Machine-learning estimates, not calculations

1. tetragonal ZrSiS(001) on top of NaCl-type HoN(100): surrogate r²SCAN+rVV10 (remark: this method failed a lab check: work of separation) work per unit area to separate the interface into two free surfaces 0.84 J m-2
2. fcc Pb(111) on top of trigonal PtSe₂(0001): surrogate r²SCAN+rVV10 work per unit area to separate the interface into two free surfaces 0.62 J m-2
3. I4/m Ti5Se4(100) on Pm-3m ZrRh3(100): surrogate r²SCAN+rVV10 work per unit area to separate the interface into two free surfaces 2.64 J m-2
4. tetragonal BiOI(001) on top of orthorhombic Cs₂S₃(110): surrogate r²SCAN+rVV10 work per unit area to separate the interface into two free surfaces 0.21 J m-2
5. orthorhombic Ni₃B(001) on top of CsCl-type YbIn(100): surrogate r²SCAN+rVV10 work per unit area to separate the interface into two free surfaces 3.19 J m-2
6. hexagonal LaCu₂(101̄0) on top of tetragonal MgF₂(100): surrogate r²SCAN+rVV10 (remark: this method failed a lab check: work of separation) work per unit area to separate the interface into two free surfaces 0.53 J m-2
7. orthorhombic Ir₂Si(010) on top of orthorhombic Pd₃S(001): surrogate r²SCAN+rVV10 work per unit area to separate the interface into two free surfaces 3.11 J m-2
8. C15 YRh₂(110) on top of orthorhombic Zr₂Se(100): surrogate r²SCAN+rVV10 work per unit area to separate the interface into two free surfaces 2.63 J m-2
9. P63/mmc Co(10-10) on P-3m1 Ag2F(10-10): surrogate r²SCAN+rVV10 work per unit area to separate the interface into two free surfaces 1.87 J m-2
10. tetragonal BaAu₂O₄(110) on top of trigonal CaI₂(0001): surrogate r²SCAN+rVV10 work per unit area to separate the interface into two free surfaces 0.2 J m-2
11. I4/mmm Gd2BiO2(001) on Fm-3m CoSi2(111): surrogate r²SCAN+rVV10 work per unit area to separate the interface into two free surfaces 2.5 J m-2
12. hexagonal Be(101̄1) on top of tetragonal WSi₂(101): surrogate r²SCAN+rVV10 work per unit area to separate the interface into two free surfaces 3.4 J m-2